Values estimated by a neural network for real and hypothetical materials.

ML-r2SCAN+rVV10 with HSE06 band edges run on Rh (100)/TiS3 monolayer junction (remark: this method failed a lab check) finished: electron barrier height = 0.12 eV
ML-r2SCAN+rVV10 with HSE06 band edges run on monolayer ZrSe2 on TaSe2 (remark: this method failed a lab check) finished: electron barrier height = 0.64 eV
ML-r2SCAN+rVV10 with HSE06 band edges run on TiN (100)/SnSe monolayer junction (remark: this method failed a lab check) finished: electron barrier height = 0.09 eV
ML-r2SCAN+rVV10 with HSE06 band edges run on Ti2CCl2/MoSe2 monolayer junction (remark: this method failed a lab check) finished: electron barrier height = 0.92 eV
ML-r2SCAN+rVV10 with HSE06 band edges run on Ir (111)/WSSe monolayer (S side down) junction (remark: this method failed a lab check) finished: electron barrier height = 0.75 eV
ML-r2SCAN+rVV10 with HSE06 band edges run on Os (10-10)/HfS2 monolayer junction (remark: this method failed a lab check) finished: electron barrier height = 0.56 eV
ML-r2SCAN+rVV10 with HSE06 band edges run on monolayer WSSe (S side down) on Ta(110) (remark: this method failed a lab check) finished: electron barrier height = 0.69 eV
ML-r2SCAN+rVV10 with HSE06 band edges run on Rh (110)/SnSe2 monolayer junction (remark: this method failed a lab check) finished: electron barrier height = 0.26 eV
ML-r2SCAN+rVV10 with HSE06 band edges run on monolayer HfSe2 on Tl(10-10) (remark: this method failed a lab check) finished: electron barrier height = 0.18 eV
ML-r2SCAN+rVV10 with HSE06 band edges run on Sb (01-12)/Sb2Te3 monolayer junction (remark: this method failed a lab check) finished: electron barrier height = -0.15 eV
ML-r2SCAN+rVV10 with HSE06 band edges run on Cu (111)/GaS monolayer junction (remark: this method failed a lab check) finished: electron barrier height = 0.55 eV
ML-r2SCAN+rVV10 with HSE06 band edges run on Os (10-10)/α-In2Se3 monolayer (tetrahedral In down) junction (remark: this method failed a lab check) finished: electron barrier height = 0.22 eV
ML-r2SCAN+rVV10 with HSE06 band edges run on PdBi2/HfS2 monolayer junction (remark: this method failed a lab check) finished: electron barrier height = 0.24 eV
ML-r2SCAN+rVV10 with HSE06 band edges run on monolayer BiOBr on Ni(100) (remark: this method failed a lab check) finished: electron barrier height = -0.50 eV
ML-r2SCAN+rVV10 with HSE06 band edges run on AuAl2 (111)/WSSe monolayer (S side down) junction (remark: this method failed a lab check) finished: electron barrier height = 0.45 eV
ML-r2SCAN+rVV10 with HSE06 band edges run on RuO2 (110)/SnO monolayer junction (remark: this method failed a lab check) finished: electron barrier height = 2.32 eV
ML-r2SCAN+rVV10 with HSE06 band edges run on monolayer InSe on Ta2Se (remark: this method failed a lab check) finished: electron barrier height = 0.06 eV
ML-r2SCAN+rVV10 with HSE06 band edges run on monolayer WSe2 on Zr(10-10) (remark: this method failed a lab check) finished: electron barrier height = 0.75 eV
ML-r2SCAN+rVV10 with HSE06 band edges run on PtTe/MoSi2N4 monolayer junction (remark: this method failed a lab check) finished: electron barrier height = 1.08 eV
ML-r2SCAN+rVV10 with HSE06 band edges run on monolayer PtS2 on Sc(0001) (remark: this method failed a lab check) finished: electron barrier height = 1.75 eV
ML-r2SCAN+rVV10 with HSE06 band edges run on V (110)/MoSSe monolayer (Se side down) junction (remark: this method failed a lab check) finished: electron barrier height = 0.97 eV
ML-r2SCAN+rVV10 with HSE06 band edges run on Zn (10-10)/arsenene monolayer junction (remark: this method failed a lab check) finished: electron barrier height = 0.74 eV
ML-r2SCAN+rVV10 with HSE06 band edges run on NiAl (110)/PdSe2 monolayer junction (remark: this method failed a lab check) finished: electron barrier height = 1.02 eV
ML-r2SCAN+rVV10 with HSE06 band edges run on 1T-TaS2/GaSe monolayer junction (remark: this method failed a lab check) finished: electron barrier height = 1.79 eV